Q: What does ML-r²SCAN give for Ba8PtZn2 (C2/m)?
A: The predicted energy band gap is 0.00 eV.

Q: What does ML-PBEsol give for In2PRh3 (P4132)?
A: The predicted energy band gap is 0.00 eV.

Task: estimate the ML-r²SCAN result for K3NaSn2Zn2 (Pm).
Answer: predicted energy band gap 0.35 eV

Q: What does ML-r²SCAN give for BaO6Pt2Sn (R3m)?
A: The predicted energy band gap is 0.96 eV.

Q: What does ML-r²SCAN give for Ge2VZr (Pnnm)?
A: The predicted energy band gap is 0.00 eV.

Q: What does ML-r²SCAN+rVV10 give for Rb2Ag2ZrSe3Te (P1)?
A: The predicted energy band gap is 2.04 eV.

Q: What does ML-r²SCAN give for AlMg2Mo4S9Se (P3)?
A: The predicted energy band gap is 0.90 eV.

Task: estimate the ML-r²SCAN+rVV10 result for As2Pt4Se11 (P3).
Answer: predicted energy band gap 0.38 eV

Task: estimate the ML-r²SCAN result for Br3FRb4 (Pmn21).
Answer: predicted energy band gap 4.72 eV

Task: estimate the ML-r²SCAN result for Ba4PdSi4Zn3 (P-4).
Answer: predicted energy band gap 0.00 eV

Q: What does ML-r²SCAN give for Sn2Y5 (Pmm2)?
A: The predicted energy band gap is 0.00 eV.

Q: What does ML-r²SCAN+rVV10 give for Al5Cd2LiTe10 (I-4)?
A: The predicted energy band gap is 2.33 eV.